ML-r2SCAN meta-GGA gives CaCdSi2As4 (space group #82) a r2SCAN electronic dielectric constant of 10.

ML-r2SCAN meta-GGA predicts that Bi10O12(MoO4)3 (space group C2) has an electronic contribution to the dielectric constant of 5.0.

ML-r2SCAN meta-GGA predicts that CeTh7O16 (space group #12) has an electronic contribution to the dielectric constant of 4.9.

ML-r2SCAN meta-GGA gives Ba2Cd2Sb3 (space group #12) a r2SCAN electronic dielectric constant of 13.

ML-r2SCAN meta-GGA gives Mg2Be6SiAg12B8O28 (space group R3c) an electronic contribution to the dielectric constant of 3.7.

ML-HSE06 hybrid DFT predicts that K3GeTe3 (space group #12) has an electronic contribution to the dielectric constant of 4.9.

ML-r2SCAN meta-GGA predicts that Sr2SiO4 (space group P42/ncm) has an electronic contribution to the dielectric constant of 3.3.

ML-r2SCAN+rVV10 and PBEsol+U gives CuCdGaTe3 (space group #8) an electronic contribution to the dielectric constant of 12.

ML-r2SCAN meta-GGA gives LuMnSiO5 (space group C2/c) an electronic contribution to the dielectric constant of 4.1.

ML-r2SCAN0 predicts that Sc2NpO6 (space group #136) has an electronic contribution to the dielectric constant of 4.2.

ML-r2SCAN and r2SCAN+rVV10 gives HfP2Se6 (space group #46) an electronic contribution to the dielectric constant of 6.5.

ML-HSE06 hybrid DFT gives C7H14CuN4S2 (space group #4) an electronic contribution to the dielectric constant of 2.9.

ML-r2SCAN and r2SCAN+rVV10 predicts that KAgSe (space group #129) has an electronic contribution to the dielectric constant of 5.6.

ML-r2SCAN meta-GGA predicts that KErS2 (space group #166) has an electronic contribution to the dielectric constant of 4.5.

ML-HSE06 hybrid DFT predicts that AgBS2 (space group R-3m) has an electronic contribution to the dielectric constant of 5.0.

ML-r2SCAN meta-GGA gives CaBiReO6 (space group #113) an electronic contribution to the dielectric constant of 4.9.

ML-HSE06 hybrid DFT predicts that ahlfeldite (NiSeO3·2H2O) has an electronic contribution to the dielectric constant of 3.0.

ML-r2SCAN meta-GGA predicts that BaCuAuF4 (space group Fddd) has an electronic contribution to the dielectric constant of 3.5.

ML-r2SCANh predicts that Gd2MoO6 (space group #142) has an electronic contribution to the dielectric constant of 4.1.

ML-r2SCAN meta-GGA gives La3Ta2Ag3O11 (space group #14) a r2SCAN electronic dielectric constant of 5.0.

ML-HSEsol gives ordered Zn0.25Hg0.75GeSbP (space group #24) an electronic contribution to the dielectric constant of 17.

ML-HSE06 hybrid DFT predicts that CuP4Se4I (space group #64) has an electronic contribution to the dielectric constant of 5.8.

ML-r2SCAN meta-GGA predicts that Mg2Ga2Te5 (space group #2) has a r2SCAN electronic dielectric constant of 8.0.

ML-HSE06 hybrid DFT gives BaGa2O4 (space group Pnma) an electronic contribution to the dielectric constant of 3.9.

ML-HSE06 hybrid DFT predicts that lithium scandium oxide (space group #166) has an electronic contribution to the dielectric constant of 3.6.

ML-r2SCAN and HSE06 gives Ca2CuWO6 (space group #14) an electronic contribution to the dielectric constant of 4.5.

ML-r2SCAN+U and HSE06 predicts that Ba3LuNpSiO10 (space group #14) has an electronic contribution to the dielectric constant of 3.9.

ML-HSE06 hybrid DFT predicts that MgCa(CO3)2 (space group #11) has an electronic contribution to the dielectric constant of 2.6.

ML-HSE06 hybrid DFT predicts that Na6Li4Be5Si5Se20 (space group P2) has an electronic contribution to the dielectric constant of 4.6.

ML-r2SCAN meta-GGA predicts that cesium bismuth double molybdate (space group #49) has a r2SCAN electronic dielectric constant of 4.0.

ML-HSE06 hybrid DFT predicts that Sc6UO12 (space group R-3) has an electronic contribution to the dielectric constant of 4.2.

ML-r2SCAN meta-GGA predicts that lead nickelate (space group #38) has a r2SCAN electronic dielectric constant of 7.4.